compound & space group & theory & remark & result \\
\hline
(101) Nd3SiN3 surface & I41/amd & ML-r²SCAN+rVV10 & - & surface energy 1.49 J/m² \\
ZnAgCuMg & C2 & ML-r2SCAN & - & plasma frequency 7.89 eV \\
TaN (11-20) (P-6m2) on top of RbDyS2 (10-14) (R-3m) & - & ML-r²SCAN+rVV10 & this method failed a lab check & work of separation 1.43 J/m² \\
Cs3Au2Br & P21 & ML-r²SCAN and r²SCAN+rVV10 & - & electronic permittivity 4.03 \\
RhTe2 contact to ML HfSe2 & - & ML-r²SCAN+rVV10 with HSE06 band edges & this method failed a lab check & electron barrier 0.33 eV \\
(10-17) CPF7 surface & R3m & ML-r²SCAN+rVV10 & - & surface energy 0.09 J/m² \\
WFr3F8 & I-42m & ML-r²SCAN+U & - & mean electron effective mass 2.04 electron masses \\
CrGeO5 & C2/c & ML-r2SCAN & - & hole mass 3.3 m_e \\